According to an ML model of a dielectric-dependent hybrid + spin-orbit coupling, the SrGeO3/KNbO3 heterojunction (substrate: LaScO3(001)) (remark: this method failed a lab check) has a barrier height for holes going from the first layer to the second layer of 0.17 eV.

According to an ML model of a dielectric-dependent hybrid + spin-orbit coupling, the PbHfO3/KNb0.5Ta0.5O3 heterojunction (substrate: KNbO3(001)) (remark: this method failed a lab check) has a barrier height for holes going from the first layer to the second layer of 0.80 eV.